Estimates, from a fitted model

For each compound: ML-estimated band-gap energy [electron-volts]; ML-estimated static dielectric constant; ML-estimated thermal conductivity [W/(m K)]; ML-estimated melting temperature T_m [kelvin]
Cu₂ZnSnS₂.₇Se₁.₃, 1.36 11.6 3.02 1200
Nd₃Al(SeO)₃ [P1̄], 2.11 18.1 1.90 1800
BrINd₂O₂, 4.55 12.3 2.39 1600
CsCuPS₃, 2.67 7.5 0.76 900
CsPbBr₁.₉₂Cl₁.₀₈, 2.51 24.5 0.327 800
Eu₂InBiSe₅, 1.25 24.0 0.73 1300
CuIn₀.₈₇Al₀.₁₃Se₂, 1.14 11.5 3.03 1200
Li₄Tc₂SeCl₁₆, 1.83 5.8 0.89 460
ZnSiSb2 [I-42d], 1.17 14.1 12.5 940
ZnInAlS4, 3.46 8.9 2.57 1400
CrPb₂O₄.₉₇S₀.₀₃, 2.34 23.7 1.25 1200
In1.85Cu0.15Se2.7, 1.35 13.7 1.44 1200
PrFe₂BiO₆, 1.89 40.6 2.79 1600
AgSn₀.₈₅Sb₀.₁₅Se₂, 0.80 36.6 0.395 890
Cd₀.₄₆Mg₂.₅₄P₂, 1.85 15.7 3.26 1600
Cs₂Hg₀.₉₅Ba₀.₀₅Nd₄S₈ [P1̄], 2.67 14.0 0.72 1600